Surrogate-model predictions

ML-r2SCAN predicts that Al2AuCr (space group #59) has a mean acoustic wave velocity of 3.03 km/s.
ML-r2SCAN gives K2CaLa8 (space group P1) a mean acoustic wave velocity of 1.64 km/s.
ML-r2SCAN predicts that Sc2NiP2 (space group P63/mmc) has a mean acoustic wave velocity of 4.38 km/s.
ML-r2SCAN predicts that Cl4O5Zn (space group #123) has a mean acoustic wave velocity of 2.15 km/s.